# Predictions of a model fitted to DFT for materials that may not exist

Sr3Fe5Co2RuO14 (space group C2/c) by ML-r2SCAN+U -> F_vib(298 K) 30 meV/atom
manganese platinum phosphide (Mn3Pt20P6) (space group Fm-3m, no. 225) by ML-r²SCAN -> F_vib(298 K) -38 meV/atom
spinel ZnSc2Se4 by ML-r²SCAN -> F_vib(298 K) -26 meV/atom
CoMnSbO6 (space group C2/c, no. 15) by ML-r2SCAN+U -> F_vib(298 K) 58 meV/atom
CsB5O8 (space group Pnma) by ML-r²SCAN -> F_vib(298 K) 104 meV/atom
SmSI-type hafnium nitride chloride by ML-r2SCAN+rVV10 -> F_vib(298 K) 24 meV/atom
CaCoO3 (space group C2/c) by ML-r2SCAN+U -> F_vib(298 K) 46 meV/atom
BaSrMgBi2 (space group Cmc21) by ML-r2SCAN+rVV10 -> F_vib(298 K) -65 meV/atom
Ca3As4 (space group Fdd2) by ML-r2SCAN+rVV10 -> F_vib(298 K) -28 meV/atom
Mg2InPtO6 (space group R3) by ML-r2SCAN+U -> F_vib(298 K) 46 meV/atom
MnCd2Se2S (space group P-1, no. 2) by ML-r2SCAN+rVV10 -> F_vib(298 K) -41 meV/atom
K2Zn3Cl8 (space group C2/m) by ML-r2SCAN+U+rVV10 -> F_vib(298 K) -35 meV/atom
AsIrS3 (space group C2) by ML-r²SCAN -> F_vib(298 K) 5 meV/atom
magnesium indium aluminum fluoride (MgInAlF6) (space group P312, no. 149) by ML-r²SCAN -> F_vib(298 K) 17 meV/atom
Tb2Gd4Al24Co3 (space group Fmmm) by ML-r²SCAN -> F_vib(298 K) 2 meV/atom
SrZrF6 (space group P21/c) by ML-r²SCAN -> F_vib(298 K) 6 meV/atom